compound	space group	theory	resistivity times mean free path along worst axis [×10⁻¹⁶ Ω m²]
Ag3 Ca3 Pd1	C2/m	ML-r2SCAN	25.4
B1 Ni1 Os1	C2/m	ML-r2SCAN	16.0
Cr1 Fe3 Pd5 Sn1 Ti1	P1	ML-r2SCAN	27.7
Ga1 I1 Zr1	P-6m2	ML-r2SCAN	240
Ca3 Ni6 Zn5	Immm	ML-r2SCAN	24.9
Ga1 Pd1 Sr1	Imma	ML-r2SCAN	19.1
Ge2 Ir1 Ni1	P2/m	ML-r2SCAN	31.7
Ag2 Nb1 V5	P-4m2	ML-r2SCAN	26.3